YScBr6 (C2) was studied in ML-r²SCAN+rVV10, where its estimated least direct gap equals 3.48 eV.
InRh3Se8 (C2/m) was studied in ML-r²SCAN+rVV10, where its width of hyperbolic range equals 0.000 eV.